According to ML-r2SCAN+rVV10, a-Ge9Si20Sb71 (at.%) (remark: a learned potential made the glass) has an E of 38 GPa.

At the ML-r2SCAN meta-GGA level, tetragonal FeMnNbTi in P4mm, #99 shows a plasma frequency ω_p of 3.6 eV.

At the ML-r2SCAN meta-GGA level, monoclinic TiSc2O5 in C2/c, #15 shows an isotope-pure κ_ph at T = 300 K, averaged over directions (BTE, r2SCAN) of 6 W m-1 K-1.

According to ML-r2SCAN meta-GGA, rhombohedral GaRu7Fe6 in R-3, #148 has a ΔE_f of 0.0 eV/atom.

At the ML-r2SCAN meta-GGA level, orthorhombic Zr4SiGa in Amm2, #38 shows a ρ(300 K) of 44 μΩ-cm.

According to ML-r2SCAN+U and HSE06, PbCo(SO4)2 in C2/m has a static dielectric constant of 14.

According to ML-r2SCAN meta-GGA, triclinic SnZn8Mg15Se16S8 in P1, #1 has an electronic contribution to the dielectric constant from r2SCAN of 4.9.

At the ML-HSE06 + spin-orbit coupling level, the Si1−xGex (x = 0.875)–GaAs heterointerface on Ge(110) (remark: this method failed a lab check) shows a conduction band step from Si0.125Ge0.875 to GaAs of 0.0 eV.